Surrogate-model predictions

crystal; method; remark; result
Y₆WO₁₂(10-11)/Sr₂Ge(010) interface; ML-predicted r2SCAN+rVV10; -; work per unit area to separate the interface into two free surfaces 1.89 J/m2
B₁₃C₂(0001)/Pt(111) interface; ML-predicted r2SCAN+rVV10; -; work per unit area to separate the interface into two free surfaces 5.02 J/m2
Re(0001) in contact with diamond-type C(001); ML-predicted r2SCAN+rVV10; this method failed its lab check; reversible work per unit area to separate the interface into two free surfaces 4.53 J/m2
P63/mmc Mg(0001) on P-3m1 CaMg2Sb2(0001); ML-predicted r2SCAN+rVV10; this method failed a lab check: work of separation; work per unit area to separate the interface into two free surfaces 0.7 J/m2
Sr(10-11)/Cd(0001) interface; ML-predicted r2SCAN+rVV10; -; work per unit area to separate the interface into two free surfaces 1.22 J/m2
TiSi₂(010) (Cmcm)/Ag₂ZnSiO₄(010) interface; ML-predicted r2SCAN+rVV10; this method failed a lab check: work of separation; work per unit area to separate the interface into two free surfaces 2.17 J/m2
R-3 CaSnO3(0001) on P-3m1 Pr2O2S(0001); ML-predicted r2SCAN+rVV10; -; work per unit area to separate the interface into two free surfaces 0.83 J/m2
P-421m BaS3(001) on F-43m BAs(100); ML-predicted r2SCAN+rVV10; -; work per unit area to separate the interface into two free surfaces 1.16 J/m2